Estimated by a model fitted to DFT

## wurtzite AlN in P63mc, W on the Al sublattice immediately neighbouring an extra Ni atom between lattice sites
estimated HSE06 results
remark: shallow levels aren't counted
transition level above valence band (+4/+3): 0.51 eV